# Output of a DFT surrogate (not simulated directly)

BaTiO<sub>3</sub>(100) [P4mm] with a GaN(100) [F-43m] overlayer by ML-r2SCAN+rVV10 (remark: this method failed a lab check) -> work of separation 3.05 J/m²
Rb<sub>2</sub>TeCl<sub>6</sub>(110) [Fm-3m] with a BaTiO<sub>3</sub>(100) [P4mm] overlayer by ML-r2SCAN+rVV10 (remark: this method failed a lab check) -> work of separation 0.42 J/m²
W<sub>2</sub>C(101) [Pbcn] with a Pd<sub>7</sub>Se<sub>4</sub>(100) [P2<sub>1</sub>2<sub>1</sub>2] overlayer by ML-r2SCAN+rVV10 (remark: this method failed a lab check) -> work of separation 3.76 J/m²
P213 CoSi(100) on P-4m2 InGaAs2(100) [zincblende (110)], fit 2 by ML-r2SCAN+rVV10 (remark: this method failed a lab check) -> work of separation 1.44 J/m²
Ag<sub>2</sub>ZnSiS<sub>4</sub>(010) [Pc] with a CuPN<sub>2</sub>(101) [I-42d] overlayer by ML-r2SCAN+rVV10 (remark: this method failed a lab check) -> work of separation 1.15 J/m²
P63/mmc Hf(0001) on F-43m GaAs(111)B by ML-r2SCAN+rVV10 (remark: this method failed a lab check) -> work of separation 3.32 J/m²
PbSe(100) [Fm-3m] with a TiTc(100) [Pm-3m] overlayer by ML-r2SCAN+rVV10 (remark: this method failed a lab check) -> work of separation 2.79 J/m²
KLaTe<sub>2</sub>(0001) [R-3m] with a PbTi<sub>3</sub>O<sub>7</sub>(001) [P2<sub>1</sub>/m] overlayer by ML-r2SCAN+rVV10 (remark: this method failed a lab check) -> work of separation 0.51 J/m²
Cu<sub>3</sub>Sn(001) [Pmmn] with a SrO<sub>2</sub>(001) [I4/mmm] overlayer by ML-r2SCAN+rVV10 (remark: this method failed a lab check) -> work of separation 1.09 J/m²
CaCl<sub>2</sub>(010) [Pnnm] with a LaRu<sub>2</sub>(100) [Fd-3m] overlayer by ML-r2SCAN+rVV10 (remark: this method failed a lab check) -> work of separation 0.79 J/m²
AlTaO<sub>4</sub>(010) [Pbcn] with a PbZrO<sub>3</sub>(011) [Pbam] overlayer by ML-r2SCAN+rVV10 (remark: this method failed a lab check) -> work of separation 1.43 J/m²
MgMoN<sub>2</sub>(10-12) [P6<sub>3</sub>/mmc] with a MgCl<sub>2</sub>(0001) [P-3m1] overlayer by ML-r2SCAN+rVV10 (remark: this method failed a lab check) -> work of separation 0.25 J/m²
GeS(001) [Pnma] with a NbB(010) [Cmcm] overlayer by ML-r2SCAN+rVV10 (remark: this method failed a lab check) -> work of separation 2.96 J/m²
NdBO<sub>3</sub>(100) [Pnma] with a LiCl(100) [Fm-3m] overlayer, fit 2 by ML-r2SCAN+rVV10 (remark: this method failed a lab check) -> work of separation 0.75 J/m²
CuInSe<sub>2</sub>(110) [I-42d] with a Sr<sub>2</sub>NI(10-14) [R-3m] overlayer by ML-r2SCAN+rVV10 (remark: this method failed a lab check) -> work of separation 0.74 J/m²
SiB<sub>3</sub>(110) [Imma] with an AlP(110) [F-43m] overlayer by ML-r2SCAN+rVV10 (remark: this method failed a lab check) -> work of separation 1.95 J/m²
PtGe(001) [Pnma] with a LaZn<sub>5</sub>(10-10) [P6/mmm] overlayer by ML-r2SCAN+rVV10 (remark: this method failed a lab check) -> work of separation 2.62 J/m²
Li<sub>3</sub>TaO<sub>4</sub>(001) [C2/c] with a Cd(0001) [P6<sub>3</sub>/mmc] overlayer by ML-r2SCAN+rVV10 (remark: this method failed a lab check) -> work of separation 0.49 J/m²
P63mc ZnO(10-10) on F-43m LiZnN(110) by ML-r2SCAN+rVV10 (remark: this method failed a lab check) -> work of separation 1.88 J/m²
ZrO<sub>2</sub>(001) [P4<sub>2</sub>/nmc] with a Cr<sub>2</sub>AlC(0001) [P6<sub>3</sub>/mmc] overlayer, fit 3 by ML-r2SCAN+rVV10 (remark: this method failed a lab check) -> work of separation 2.48 J/m²
Pmn21 Te2SO7(010) on Pnma SrCaSi(100) by ML-r2SCAN+rVV10 (remark: this method failed a lab check) -> work of separation 1.41 J/m²
Fd-3m ZnCr2O4(111) on Pnma Ca2Ge(100), fit 2 by ML-r2SCAN+rVV10 (remark: this method failed a lab check) -> work of separation 2.52 J/m²
Ni(100) [Fm-3m] with a TmMg(110) [Pm-3m] overlayer by ML-r2SCAN+rVV10 (remark: this method failed a lab check) -> work of separation 3.87 J/m²
ZnS(110) [F-43m] with a V<sub>3</sub>B<sub>2</sub>(110) [P4/mbm] overlayer by ML-r2SCAN+rVV10 (remark: this method failed a lab check) -> work of separation 2.57 J/m²